Estimates, from a fitted model

compound | ML-estimated formation enthalpy [eV/atom]
Zr2V3Ni, -0.21
ClNb2, -0.66
Co2Mn (space group P63/mmc), -0.11
Ca3BF5, -3.6
Zn4Ni, -0.18
Ag8SnTe6, -0.17
BaK2O2, -1.9
Tl9Pr3Sr2Br22, -1.6
Cr3Mo2Sn, 0.03
Co2ZrSi, -0.67
SiCu, -0.04
InO2, -1.5
SrSn3B12S22, -0.61
Ho2Hg17, -0.21
I6F4O2, -0.72
CH4K(SO4)2, -1.3